Estimated by a model fitted to DFT

| compound | theory | remark | work of separation W_sep [J/m^2] |
|---|---|---|---|
| Fm-3m Al(100) on Immm Ti3B4(001) | ML-r²SCAN+rVV10 | - | 3.15 |
| P4/nmm LaSF(001) on Fm-3m Ba2MgWO6(100) | ML-r²SCAN+rVV10 | - | 0.97 |
| cubic AuZn(111)/rhombohedral YOF(01-12) stack | ML-r²SCAN+rVV10 | this method failed a lab check: work of separation | 0.82 |
| C2/m NbTe2(20-1) on I-42d SiO2(100) | ML-r²SCAN+rVV10 | this method failed a lab check: work of separation | 0.54 |